# A fitted model's guesses for materials that may not exist (not calculations)

With an ML model of a learned potential, we obtain for a-Al-Si-Ti-O (cation ratio Al:Si:Ti = 60:33:7) a volumetric mass density of 2.66 g/cc. With an ML model of a learned potential, we obtain for amorphous gallium-germanium-antimony-selenium (10 at.% Ga, 6 at.% Ge, 22 at.% Sb and 62 at.% Se) a volumetric mass density of 4.89 g/cc. With an ML model of a learned potential, we obtain for a-Si32Al5.2O44.6N18.2 a volumetric mass density of 2.57 g/cc. Calculations on amorphous silicon-arsenic-antimony-tellurium (16 at.% Si, 14 at.% As, 17 at.% Sb and 53 at.% Te) with an ML model of a learned potential yield a volumetric mass density of 5.05 g/cc.